# A fitted model's guesses for real and hypothetical materials

According to ML-r2SCAN, KThF5 (Pbcm) has a sub-gap reflectivity R of 0.0447. At the ML-r2SCAN level, Ca4Cu2RuRh (Pnma) shows a lightness (L*) of 78.6. At the ML-r2SCAN level, tetragonal BaGdCo11As4P2 (I4/m) shows an average acoustic velocity of 3.26 km s⁻¹. According to ML-r²SCAN+rVV10, CaAlBSe2O2 (P4/nbm) has a hole effective mass along c of 2.34 mₑ. At the ML-r2SCAN level, orthorhombic MgHf8 (Cmcm) shows a Young's modulus of 131 GPa. At the ML-r2SCAN level, MgZrAgIn (Pmmm) shows a hyperbolic bandwidth of 0.000 eV. According to ML-r²SCAN+rVV10, EuF2 (P42/mnm) has a net spin moment of 2.076 μB per atom. According to ML-r²SCAN+rVV10, cubic SrHg(110)/rhombohedral CuInO2(01-12) has a potential step due to the interface dipole of -1.17 eV. According to ML-r2SCAN, monoclinic SrLuCl5 (C2/c) has a bulk modulus of elasticity of 34 GPa. At the ML-r2SCAN level, monoclinic Ba2Pd6AuSb (C2/m) shows a reflectance at a wavelength of 550 nm of 53.0 %. At the ML-HSE06+SOC level, the junction between MgSSe (Se fraction 0.6875) and ZnTe (substrate: InP(001)) shows a predicted E_g(ZnTe) of 1.96 eV. At the ML-r2SCAN level, Sr2MgSO6 (Fm-3m) (at 300 K) shows a lattice thermal diffusivity (D_lat) of 3.79 mm²/s. At the ML-r²SCAN+SOC level, rhombohedral RbBrF2 (R-3m) shows a spin-splitting energy ΔE (CB) of 0.0 meV. According to ML-r²SCAN+rVV10, Ge0.05Si0.23As0.04Te0.68 glass (remark: a learned potential made the glass) has an average distance between bonded atoms of 2.582 angstrom. At the ML-r2SCAN level, hexagonal GaCuGe (P-62m) shows a vibrational free energy at 600 K of -188 meV atom⁻¹. At the ML-r2SCAN level, Ba2MgGaBr6F4 (P1) (at 300 K) shows a four-phonon share of heat-carrying phonon scattering in per cent of 14.4.